ML estimates:

ML-r²SCAN+rVV10 gives TlLaSe2 in R-3m (at 300 K) a median v_g (heat carriers) of 1.51 km s⁻¹.
ML-r²SCAN+rVV10 predicts that Co3Mg4S2Se2Te2 in I-42m (absolute temperature 300 K) has a median v_g (heat carriers) of 2.17 km s⁻¹.
ML-r2SCAN gives BCu2F3O7Ta2 in P-1 (absolute temperature 300 K) a median v_g (heat carriers) of 2.66 km s⁻¹.
ML-r2SCAN predicts that CaInGaO4 in P21 (at 300 K) has a median v_g (heat carriers) of 3.03 km s⁻¹.
ML-r2SCAN predicts that AsCa3InO8Sn in P21 (absolute temperature 300 K) has a median v_g (heat carriers) of 2.82 km s⁻¹.
ML-r²SCAN+rVV10 gives At2Ti in P-3m1 (absolute temperature 300 K) a median v_g (heat carriers) of 1.217 km s⁻¹.
ML-r2SCAN predicts that ZnCdO2 in R-3m (at 300 K) has a median v_g (heat carriers) of 2.83 km s⁻¹.
ML-r²SCAN+U predicts that B2F8Mo in C2/c (absolute temperature 300 K) has a median v_g (heat carriers) of 1.82 km s⁻¹.